Machine-learning estimates, not calculations

{"formula": "cubic Y2O3", "sg": "Ia-3", "case": "Lu on Y's site next to N on O's site", "xc": "ML-estimated DFT-HSE06", "remark": "shallow levels aren't counted", "transition level above valence band (+2/0) [eV]": 1.84}
{"formula": "α-Al2O3", "sg": "R-3c", "case": "Mg on Al's site next to Re on Al's site", "xc": "surrogate DFT-HSE06", "remark": "shallow levels aren't counted", "transition level above valence band (-1/-2) [eV]": 6.99}
{"formula": "4H-SiC", "case": "P(Si)–Ca(Si) pair", "xc": "ML-predicted DFT-HSE06", "binding energy (positive if they attract) (Fermi level at the valence band's top) [eV]": 0.01}
{"formula": "wurtzite AlN", "sg": "P63mc, #186", "case": "Ta(Al)–S(N) pair", "xc": "ML-predicted DFT-HSE06", "binding energy (positive if they attract) (between neutral defects) [eV]": 1.1}
{"formula": "rutile SnO2", "sg": "P42/mnm", "case": "Mg on Sn's site next to Zn on Sn's site", "xc": "ML-predicted DFT-HSE06", "binding energy (positive if they attract) (between neutral defects) [eV]": 1.54}
{"formula": "monoclinic HfO2", "sg": "P21/c", "case": "interstitial Cu next to interstitial Cu", "xc": "ML-predicted DFT-HSE06", "binding energy (positive if they attract) (Cu_i(+1) + Cu_i(+1) → Cu_i–Cu_i(+2)) [eV]": 0.14}
{"formula": "alpha-quartz SiO2", "sg": "P3221", "case": "Hf on Si's site next to Te on O's site", "xc": "ML-estimated DFT-HSE06", "remark": "shallow levels aren't counted", "transition level above valence band (+1/0) [eV]": 2.49}
{"formula": "zinc-blende AlAs", "sg": "F-43m, #216", "case": "Be(i)–F(As) pair", "xc": "surrogate DFT-HSE06", "binding energy (positive if they attract) (F_As(0) + Be_i(+2) → F_As–Be_i(+2)) [eV]": 1.24}